Estimates, from a fitted model

For each compound: ML-estimated band-gap energy [electron-volts]; ML-estimated thermal conductivity [W/(m K)]; ML-estimated mean atomic volume [Å³ per atom]; ML-estimated elastic modulus [GPa]
Rb2 Si3 Te8 Zn1 [P212121], 1.7 0.70 34 23
K0.95Ag0.05BiSe2, 0.9 0.68 30 47
Bi1 O1 Os1, 0.38 6.3 16.3 190
Ge1 H1 Mg1 Pr1, 0.61 3.0 18.8 110
YLuO3, 5.9 4.7 14.0 200
K3Ge2As3, 1.2 1.8 29 31
RbGa0.7In0.3S2, 3.3 1.1 28 33
La0.8YB0.2SeSO [P4/nmm], 2.2 1.8 21 90
TiGeCuS4, 0.69 1.1 18.4 80
As1 F1 Hg3 S4, 2.4 0.45 22 41
Ge4 Sb3, 0.56 9 25 76
In0.96Al0.04GaS3, 2.8 1.3 23 53
PrPSe2O8, 5.2 1.5 14.0 78
Br2 Ca3 Fe2 O5, 2.0 4.9 15.5 90
Ni1 O4 Zn3 [P63mc], 3.3 9 10.9 140
Ir1 Lu1 O3, 1.8 6.2 11.3 200
Ba4 In1 K1 Se6, 2.6 0.75 32 47
Sb0.6As1.4Te3 [R-3m], 0.46 1.0 29 49
LiCr(IO3)4 [P-1], 2.6 1.2 14.1 56
VSb1.8Bi0.2O5, 2.1 1.5 14.8 67
Nd2Si2.5Al0.5O2.9N4.1, 4.5 3.5 12.8 190
Ag1 I1 Rb1 S3, 2.2 0.41 29 20
Bi1.19In0.81Se3, 0.8 0.65 27 42
Nd4GaBiS9, 2.0 0.74 23 77